Surrogate-model predictions

cubic Y2O3 [Ia-3], nearest-neighbor pair of Hf on the Y site and an Ag atom occupying an Y site; estimated HSE06 (remark: shallow levels aren't counted); transition level above valence band (-1/-2): 5.59 eV
zinc-blende GaAs, Li_Ga-Si_As complex; estimated HSE06 (remark: shallow levels aren't counted); ε(-1/-2) above the valence band maximum: 0.73 eV
bixbyite Sc2O3, P_O-N_i complex; ML-estimated HSE06 (remark: shallow levels aren't counted); transition level above valence band (+6/+4): 1.1 eV
rutile SnO2, W_Sn substitution next to a lithium atom at an interstitial site; estimated HSE06 (remark: shallow levels aren't counted); ε(+3/+2) − E_V: 1.92 eV